Estimates from a network trained on simulations for materials that may not exist.

We ran ML-r²SCAN+rVV10 on CuNdSeSrTe2 (space group Cmcm, orthorhombic) (at a temperature of 300 K) and found that its lattice contribution to the thermal diffusivity is 1.09 mm²/s.